These calculated values have been blurred a little, so none is exact

InGaZnO4 in P2/m, Al_Ga-V_Zn pair, an ordered alloy by approximate HSE06 (remark: the host may rearrange around Al_Ga–v_Zn(0); Al_Ga–v_Zn can rearrange into a lower defect; the host may rearrange around v_Zn(0)) => neutral complex dissociation energy -0.21 eV
wurtzite GaN, Li-on-Ga substitution next to Be on the Ga sublattice by approximate HSE06 (remark: the host may rearrange around Be_Ga–Li_Ga(+1)) => binding energy (positive if they attract) (Fermi level at the valence band's top) 1.25 eV